These calculated values have been blurred a little, so none is exact

According to approximate HSE06, the Al-on-Ga substitution with the Al-on-Ga substitution as its nearest neighbour in β-Ga2O3 has a binding energy (positive if they attract) (between neutral defects) of 0.64 eV.
According to approximate HSE06, the nearest-neighbour pair of the V_Ge defect and one H atom in an interstitial position in SiGe, ordered as zinc blende (the real alloy is random) (remark: v_Ge–H_i(-2) can rearrange into a lower defect; v_Ge(-1) can rearrange into a lower defect) has a defect-pair binding energy for v_Ge(-1) + H_i(-1) → v_Ge–H_i(-2) of 1.91 eV.